These notes report only estimates from a machine-learned model of what the named methods would give, not calculations or measurements. Some random noise has been added.

For a system consisting of an interface holding 1/2 ML of H between Pd(111) and rutile-type RuO2(110) (remark: not checked against measurements), the ML-r2SCAN relaxed work of separation is about 1.02 J/m2.
ML-HSE06 puts the complex binding energy (sum of the two neutral formation energies minus that of the neutral pair) for the Au interstitial adjacent to one Zr atom in an interstitial position in silicon at 1.48 eV.
Estimated dopant segregation energy for a single Mg atom replacing Si at the Si(111) face beneath a layer of Nb3Ir (remark: an idealized interface) (ML-r2SCAN): -3.1 eV.
Modelling S on the Ge sublattice as a nearest neighbour of Ta occupying one Si site in SiGe with ML-HSE06, one finds that the binding energy (neutral pair relative to its separate neutral parts, positive if bound) is 1.9 eV.
Q: What is the ML-HSE06 interstitial trapping energy (energy before capture minus energy after, neutral charge states throughout) for interstitial F bound to a vacancy with three Sb on neighbouring lattice sites in germanium? A: about 1.7 eV.
Checked the ML-HSE06 interstitial trapping energy for the complex formed when an interstitial Sc atom joins the dopant-decorated vacancy Be2V in silicon (remark: all defects neutral) and got 3.81 eV.
In the case of Te on the Si sublattice at the interface that SiGe(001) forms with Nb (remark: an idealized interface), the interface segregation energy (lowest-energy interface site minus semiconductor bulk site) from ML-r2SCAN is -2.09 eV.
The ML-r2SCAN interfacial segregation energy (energy at the preferred interface site, taking the semiconductor interior as zero) for interstitial Sc at the boundary between Si(111) and a film of Mo8P5 (remark: an idealized interface) is -3.0 eV.
For the interstitial trapping energy of one vanadium atom in an interstitial position held at a monovacancy with three Bi substituted in its first shell in Ge (remark: all defects neutral), ML-HSE06 yields 1.3 eV.
